Estimates from a network trained on simulations for possibly hypothetical materials (not calculations):

Task: estimate the ML-r²SCAN + spin-orbit coupling result for rhombohedral InTlK<sub>2</sub>Cl<sub>6</sub> (R3).
Answer: spin splitting of the valence band 0.9 meV

Task: estimate the ML-r²SCAN + spin-orbit coupling result for C13H12N2O4 (P21).
Answer: spin splitting of the valence band 0.0 meV

Task: estimate the ML-r²SCAN + spin-orbit coupling result for tetragonal CuKI<sub>2</sub> (I-42d).
Answer: spin splitting of the valence band 0.0 meV

Q: What does ML-r²SCAN + spin-orbit coupling give for trigonal O<sub>14</sub>H<sub>19</sub>FN<sub>2</sub> (P321)?
A: The spin splitting of the valence band is 0.0 meV.

Task: estimate the ML-r²SCAN + spin-orbit coupling result for Na3I2Br (Immm).
Answer: spin splitting of the valence band 0.0 meV

Task: estimate the ML-r²SCAN + spin-orbit coupling result for orthorhombic Sc<sub>2</sub>S<sub>2</sub>BrF (Pmm2).
Answer: spin splitting of the valence band 0.0 meV

Task: estimate the ML-r²SCAN + spin-orbit coupling result for orthorhombic SrCsCl<sub>2</sub>Br (Cmcm).
Answer: spin splitting of the valence band 0.0 meV

Q: What does ML-r²SCAN + spin-orbit coupling give for Rb21Sr4Bi7AsBr47 (P42/m)?
A: The spin splitting of the valence band is 0.0 meV.

Q: What does ML-r²SCAN + spin-orbit coupling give for rhombohedral SnLa<sub>3</sub>Cs<sub>3</sub>S<sub>8</sub> (R-3m)?
A: The spin splitting of the valence band is 0.0 meV.

Task: estimate the ML-r²SCAN + spin-orbit coupling result for cubic WBe<sub>15</sub>S<sub>16</sub> (I-43m).
Answer: spin splitting of the valence band 0.0 meV

Task: estimate the ML-r²SCAN + spin-orbit coupling result for C2H13B11LiNO (C2/m).
Answer: spin splitting of the valence band 0.0 meV

Q: What does ML-r²SCAN + spin-orbit coupling give for rhombohedral In<sub>6</sub>LaLi<sub>3</sub>S<sub>10</sub> (R-3)?
A: The spin splitting of the valence band is 0.0 meV.